Formula; Space group; Case; Theory; Remark; Result
strontium lutetium oxide; Cmcm; -; ML-PBE0; -; estimated band gap 5.44 eV
BMnW; Pmma; -; ML-r2SCAN; -; K_0 275 GPa
Cs2O7P2Zn; P42/mnm; (100) facet, from the bulk band edges; ML-r2SCAN; -; E_vac − E_VBM 6.34 eV
Sb16Se3; R-3m; (Sb_Se + Se_Sb) defect complex, charge: 0; ML-r2SCAN+rVV10; -; energy cost of swapping two nearby atoms 0.05 eV
Al3NZr5; P63/mcm; neutral aluminum-site vacancy, Al-rich; ML-r2SCAN; -; formation energy E_f 2.65 eV
PbTi0.25Ge0.75O3/PbTiO3 on GdScO3(001); -; -; an ML model of a dielectric-dependent hybrid+SOC; this method failed a lab check; conduction-band edge of PbTiO3 above that of PbTi0.25Ge0.75O3 0.03 eV
B2GeN4Zn; I-42m; nitrogen-site vacancy; ML-DD-RSH-CAM; further charges may be stable; ε(0/-1) − E_v 4.28 eV
glassy Ti3Te70Se27; -; -; ML-r2SCAN; a learned potential made the glass; static dielectric constant 30.9
Cu3Se2Te; Cc; -; ML-r2SCAN; -; estimated band gap 0.00 eV
In impurity in Rh at T = 450 K; -; -; ML-r2SCAN; -; Gibbs energy of GB segregation -0.55 eV
Re(0001) on Co-terminated CoSi(111) (FeSi type); -; -; ML-r2SCAN+rVV10; this method failed a lab check; interfacial work of separation 4.33 J m⁻²
Ba3CuHo3O16Ta3; C2/m; temperature: 300; ML-r2SCAN; -; directionally averaged lattice thermal conductivity κ_l at 300 K for a monoisotopic composition (Peierls–Boltzmann equation, r2SCAN) 2.90 W m-1 K-1
glassy 47.1Bi2O3-29.4PbO-23.5ZrO2 (mol%); -; -; ML-r2SCAN with HSE06's shift; "a learned potential made the glass; this method failed a lab check"; estimated Tauc gap 3.02 eV
Mn2O6SnZn; R3; -; ML-r2SCAN+U; -; hole effective mass 1.24 m0
interface of AlxGa1−xSb (x = 0.625) with InxAl1−xAs (x = 0.5625) grown on InAs(001); -; -; ML-HSE06+SOC; this method failed a lab check; conduction-band edge of In0.5625Al0.4375As above that of Al0.625Ga0.375Sb -0.83 eV
glassy 88.7Ta2O5-11.3TiO2 (mol%); -; -; ML-r2SCAN+rVV10; a learned potential made the glass; Young's modulus of elasticity 93 GPa
Bi2O9Ti3; Ima2; -; ML-r2SCAN+rVV10; -; estimated band gap 2.69 eV
Cu2HgO3; Pmmn; -; ML-PBEsol+U; -; ε(0) 11.6
O2Rb2Zn; Pbcn; (100) facet; ML-r2SCAN; -; E_vac − E_VBM 2.55 eV
AlSiCN; Pmc21; (010) surface; ML-r2SCAN; -; E_vac − E_VBM 4.65 eV
barium; P63/mmc; dilute limit of Sb doping; ML-r2SCAN; -; enthalpy of solution from the pure element -2.22 eV
Sr2CaHf3O9; P31m; -; ML-r2SCAN+rVV10, averaged at 300 K; -; ⟨m_h*⟩ 2.45 m0
GaMnO5Sr2; Fmmm; -; ML-r2SCAN+U and HSE06; -; ε(0) 15.9
Cs2PbAc2Se6; C2/m; -; ML-r2SCAN+rVV10; -; estimated band gap 0.90 eV
AgB2Y6; P-62m; neutral boron-site vacancy, B-rich; ML-r2SCAN+rVV10; -; formation energy E_f 1.29 eV
V5Ni; Cmmm; -; ML-r2SCAN; -; ħω_p 3.92 eV
Zr5Si3 on AlN(000-1); -; -; ML-r2SCAN; -; interface energy per unit area 2.16 J m⁻²
Au2PdSr5; P2/m; -; ML-r2SCAN; -; E_f -0.59 eV atom⁻¹
ScZn/Ge(100) Schottky contact; -; -; ML-r2SCAN with HSE06 band edges; this method failed a lab check; φ_Bn 0.28 eV
CaLaMg14; P-6m2; -; ML-r2SCAN; -; ħω_p 3.48 eV
HfN(100)/ML ZrS2; -; -; ML-r2SCAN+rVV10 with HSE06 band edges; this method failed a lab check; φ_Bn 0.32 eV
amorphous Sb86Y12Al2 oxynitride with 23% N; -; -; an ML model of a learned potential; -; ρ_mass 5.13 g/cc